Estimated by a model fitted to DFT

Cl(O)-K(Al) in α-Al2O3 was studied in ML-estimated HSE06 (remark: shallow levels aren't counted), where its (1+/0) donor level above the valence band equals 1.5 eV.
An Y substitutional on Hf next to vanadium in an interstitial position in baddeleyite-type HfO2 was studied in surrogate HSE06 (remark: shallow levels aren't counted), where its (2+/1+) double donor level above the valence band equals 2.66 eV.